| Crystal | Symmetry | Theory | Remark | Highest Γ-point phonon frequency [cm-1] |
|---|---|---|---|---|
| monoclinic Pb2MgO2Cl2 | C2/m | ML-r2SCAN+rVV10 | without LO-TO splitting | 551 |
| Na5Pm4Ge4O16F | I-4 | ML-DFT-r2SCAN | without LO-TO splitting | 805 |
| Sr2MoO5 | Pnma | ML-r2SCANh | without LO-TO splitting | 879 |
| triclinic Sr4Sn3GeTe12 | P-1 | ML-DFT-r2SCAN | without LO-TO splitting | 216 |
| rhombohedral RbReO4 | R3 | ML-PBE0 | without LO-TO splitting | 1020 |
| tetragonal Ni2MnZn | I4/mmm | ML-DFT-r2SCAN | without LO-TO splitting | 265 |
| orthorhombic K3AuS2 | Ibam | ML-DFT-r2SCAN | without LO-TO splitting | 304 |
| Na3In(BO3)2 | Pnnm | ML-r2SCAN0 | without LO-TO splitting | 1394 |